Surrogate-model predictions

ML-estimated r²SCAN+rVV10 predicts that body-centered cubic W(100) on rhombohedral AlF3(01-12) (remark: this method failed a lab check: work of separation) has an ideal work of separation (W_sep) of 0.89 J/m2.